Estimates for ideal, clean interfaces

| Formula | Method | W_sep [J m⁻²] |
|---|---|---|
| cubic ZrIr3(100)/cubic HoTe(100) junction | estimated r2SCAN+rVV10 | 2.99 |